Surrogate-model predictions for known or invented materials (not calculations).

We ran an ML model of a dielectric-dependent hybrid+SOC on KTa0.5Sb0.5O3/Sr0.5Pb0.5TiO3 on NaNbO3(001) (remark: this method failed a lab check) and found that its electron barrier from the first layer into the second is -1.26 eV. We ran an ML model of a dielectric-dependent hybrid+SOC on SrZr0.75Sn0.25O3/PbZrO3 on Sr0.5Pb0.5TiO3(001) (remark: this method failed a lab check) and found that its electron barrier from the first layer into the second is -1.67 eV. When the BaSn$_{0.25}$Ti$_{0.75}$O$_3$/La$_{0.5}$Y$_{0.5}$LuO$_3$ interface (substrate: SrSnO$_3$(001)) is calculated with an ML model of a dielectric-dependent hybrid+SOC (remark: this method failed a lab check), the electron barrier from the first layer into the second is 3.51 eV. We ran an ML model of a dielectric-dependent hybrid+SOC on the β-(Al$_{0.375}$Ga$_{0.625}$)$_2$O$_3$/β-Al$_{0.5}$In$_{0.25}$Lu$_{1.25}$O$_3$ interface (substrate: β-Al$_{0.5}$In$_{0.25}$Ga$_{1.25}$O$_3$(010)) (remark: this method failed a lab check) and found that its electron barrier from the first layer into the second is 0.51 eV. We ran an ML model of a dielectric-dependent hybrid+SOC on the LaScO$_3$/PbSnO$_3$ interface (substrate: Ba$_{0.5}$Pb$_{0.5}$TiO$_3$(001)) (remark: this method failed a lab check) and found that its electron barrier from the first layer into the second is -2.60 eV. When the NaTaO$_3$/CaSnO$_3$ interface (substrate: LaScO$_3$(001)) is calculated with an ML model of a dielectric-dependent hybrid+SOC (remark: this method failed a lab check), the electron barrier from the first layer into the second is -0.02 eV. We ran an ML model of a dielectric-dependent hybrid+SOC on the β-Al$_{0.25}$In$_{0.25}$Ga$_{1.5}$O$_3$/β-(Al$_{0.75}$Ga$_{0.25}$)$_2$O$_3$ interface (substrate: β-Ga$_2$O$_3$(010)) (remark: this method failed a lab check) and found that its electron barrier from the first layer into the second is 1.47 eV. We ran an ML model of a dielectric-dependent hybrid+SOC on the K$_{0.5}$Na$_{0.5}$TaO$_3$/K$_{0.5}$Na$_{0.5}$NbO$_3$ interface (substrate: KTaO$_3$(001)) (remark: this method failed a lab check) and found that its electron barrier from the first layer into the second is -0.69 eV. We ran an ML model of a dielectric-dependent hybrid+SOC on the LaGaO$_3$/BiScO$_3$ interface (substrate: YInO$_3$(001)) (remark: this method failed a lab check) and found that its electron barrier from the first layer into the second is -1.04 eV. We ran an ML model of a dielectric-dependent hybrid+SOC on the β-(In$_{0.125}$Ga$_{0.875}$)$_2$O$_3$/β-Al$_{1.25}$In$_{0.5}$Ga$_{0.25}$O$_3$ interface (substrate: β-Al$_{0.25}$Ga$_{1.75}$O$_3$(010)) (remark: this method failed a lab check) and found that its electron barrier from the first layer into the second is 0.63 eV. When the La$_{0.5}$Y$_{0.5}$Ga$_{0.25}$Sc$_{0.75}$O$_3$/BaHf$_{0.75}$Sn$_{0.25}$O$_3$ interface (substrate: KTaO$_3$(001)) is calculated with an ML model of a dielectric-dependent hybrid+SOC (remark: this method failed a lab check), the electron barrier from the first layer into the second is -0.61 eV. We ran an ML model of a dielectric-dependent hybrid+SOC on the PbTiO$_3$/YInO$_3$ interface (substrate: LSAT(001)) (remark: this method failed a lab check) and found that its electron barrier from the first layer into the second is 1.67 eV.